Machine-learning estimates, not calculations

We ran ML-r2SCAN+rVV10 on P21/m Nb2Se3(10-1) on Pnma IrSi(101) and found that its work of separation per unit area is 0.82 J/m². We ran ML-r2SCAN+rVV10 on Al3Sc(111)/Ti-terminated 211 MAX-type Ti2GaC(0001) (remark: this method has passed no lab check, and failed one on pairs that react) and found that its interface separation energy is 3.68 J/m². We ran ML-r2SCAN+rVV10 on KZnF3(100) [Pm-3m] with a BaO(100) [Fm-3m] overlayer and found that its work of separation per unit area is 2.25 J/m². We ran ML-r2SCAN+rVV10 on TaBO4(110) [I4_1/amd] with an YIr2(111) [Fd-3m] overlayer (remark: this method failed a lab check: work of separation) and found that its work of separation per unit area is 2.71 J/m². We ran ML-r2SCAN+rVV10 on Fm-3m Co2FeSi(111) on I4/mmm Na2HgO2(001) (remark: this method failed a lab check: work of separation) and found that its work of separation per unit area is 1.05 J/m². We ran ML-r2SCAN+rVV10 on P42/mnm MoO2(001) on Fm-3m Co(100) and found that its work of separation per unit area is 2.51 J/m². We ran ML-r2SCAN+rVV10 on TaB(111) [Cmcm] with a LaCu2(0001) [P6/mmm] overlayer and found that its work of separation per unit area is 3.55 J/m². When Pnma PdSi(011) on P4/mmm NbRu(101) is calculated with ML-r2SCAN+rVV10, the work of separation per unit area is 3.52 J/m². We ran ML-r2SCAN+rVV10 on Cd(0001)/W-terminated tungsten carbide-type WC(0001) (remark: this method has passed no lab check, and failed one on pairs that react) and found that its interface separation energy is 2.4 J/m². We ran ML-r2SCAN+rVV10 on Cmcm CrB(111) on P-4m2 AlInAs2(112) [zincblende (110)] (remark: this method failed a lab check: work of separation) and found that its work of separation per unit area is 1.67 J/m². When Mo5Si3(110) [I4/mcm] with a LaMg(111) [Pm-3m] overlayer is calculated with ML-r2SCAN+rVV10, the work of separation per unit area is 2.6 J/m². When Pnma MoO3(100) on P4mm BaTiO3(110) is calculated with ML-r2SCAN+rVV10, the work of separation per unit area is 0.41 J/m². When CaWO4(112) [I4_1/a] with a MgPd(111) [Pm-3m] overlayer is calculated with ML-r2SCAN+rVV10 (remark: this method failed a lab check: work of separation), the work of separation per unit area is 0.9 J/m². When Fm-3m Cu(100) on I-42d AgAlTe2(110) is calculated with ML-r2SCAN+rVV10 (remark: this method failed a lab check: work of separation), the work of separation per unit area is 1.42 J/m². We ran ML-r2SCAN+rVV10 on Ag(111)/monoclinic tungsten trioxide-type WO3(010) (remark: this method failed a lab check: a work of adhesion's change between two substrates) and found that its interface separation energy is 0.61 J/m². We ran ML-r2SCAN+rVV10 on Re(0001) [P6_3/mmc] with a NiGe(001) [Pnma] overlayer and found that its work of separation per unit area is 3.44 J/m².